ML-r2SCAN with HSE06 band edges gives the Er5Ga3–6H-SiC (000-1) interface (remark: this method failed a lab check; 4f levels left out) a φBn of 1.56 eV.
ML-r2SCAN with HSE06 band edges gives TaIr3 on InGaP2(001) (remark: this method failed a lab check) a φBn of 0.74 eV.
ML-r2SCAN with HSE06 band edges predicts that the dimolybdenum nitride–AlGaN2 (0001) interface (remark: this method failed a lab check) has a φBn of 1.81 eV.
ML-r2SCAN with HSE06 band edges gives Ca5Ge3 on Si(111) (remark: this method failed a lab check) a φBn of 0.61 eV.
ML-r2SCAN with HSE06 band edges predicts that the YNi3–AlGaN2 (000-1) interface (remark: this method failed a lab check) has a φBn of 2.06 eV.
ML-r2SCAN with HSE06 band edges gives the platinum ditelluride–indium phosphide (001) interface (remark: this method failed a lab check) a φBn of 0.55 eV.
ML-r2SCAN with HSE06 band edges predicts that the YGe–O-terminated diamond (111) interface (remark: this method failed a lab check) has a φBn of 4.03 eV.
ML-r2SCAN with HSE06 band edges predicts that VNi3 on ZnO(000-1) (remark: this method failed a lab check) has a φBn of 0.20 eV.
ML-r2SCAN with HSE06 band edges predicts that ZrRh3 on Si(111), with segregated Mg (remark: this method failed a lab check) has a φBn of 0.60 eV.
ML-r2SCAN with HSE06 band edges gives the HfMo2–CdZnTe2 (001) interface (remark: this method failed a lab check) a φBn of 0.76 eV.
ML-r2SCAN with HSE06 band edges predicts that the ScCo–InAlAs2 (110) interface (remark: this method failed a lab check) has a φBn of 0.29 eV.
ML-r2SCAN with HSE06 band edges gives the TiRu–4H-SiC (0001) interface (remark: this method failed a lab check) a φBn of 1.34 eV.
ML-r2SCAN with HSE06 band edges predicts that the yttrium dicarbide–silicon (001) interface, with Li segregated at the interface (remark: this method failed a lab check) has a φBn of 0.32 eV.
ML-r2SCAN with HSE06 band edges gives LaB6 on InGaP2(001) (remark: this method failed a lab check) a φBn of 0.62 eV.
ML-r2SCAN with HSE06 band edges gives the PdGa–diamond (110) interface (remark: this method failed a lab check) a φBn of 4.19 eV.
ML-r2SCAN with HSE06 band edges gives the Cr3Ge–O-terminated diamond (001) interface (remark: this method failed a lab check) a φBn of 2.84 eV.
ML-r2SCAN with HSE06 band edges predicts that the LaPt5–c-BN (110) interface (remark: this method failed a lab check) has a φBn of 2.63 eV.
ML-r2SCAN with HSE06 band edges predicts that the LaPd3–gallium arsenide (110) interface (remark: this method failed a lab check) has a φBn of 0.69 eV.
ML-r2SCAN with HSE06 band edges predicts that the trichromium silicide–α-Ga2O3 (11-20) interface (remark: this method failed a lab check) has a φBn of 0.40 eV.
ML-r2SCAN with HSE06 band edges gives CoAl on Si(110) (remark: this method failed a lab check) a φBn of 0.49 eV.
ML-r2SCAN with HSE06 band edges gives ZrOs2 on β-Ga2O3(001) (remark: this method failed a lab check) a φBn of 0.05 eV.
ML-r2SCAN with HSE06 band edges predicts that the vanadium diantimonide–germanium (001) interface (remark: this method failed a lab check) has a φBn of 0.64 eV.
ML-r2SCAN with HSE06 band edges gives MoAl5 on c-BN(001) (remark: this method failed a lab check) a φBn of 2.85 eV.
ML-r2SCAN with HSE06 band edges predicts that Ti2N on 3C-SiC(110) (remark: this method failed a lab check) has a φBn of 0.49 eV.